Ca2YUSe6 in P21/c, monoclinic | ML-r2SCAN | energy offset of the next same-spin conduction band 0.00 eV
NH4MnAs3O6 in R3, rhombohedral | ML-r2SCAN | energy offset of the next same-spin conduction band 0.09 eV
RbVWICl7 in P21/c, monoclinic | ML-r2SCAN+U+rVV10 | energy offset of the next same-spin conduction band 0.01 eV
PuBr3Cl in Imma, orthorhombic | ML-r2SCAN+rVV10 | energy offset of the next same-spin conduction band 0.02 eV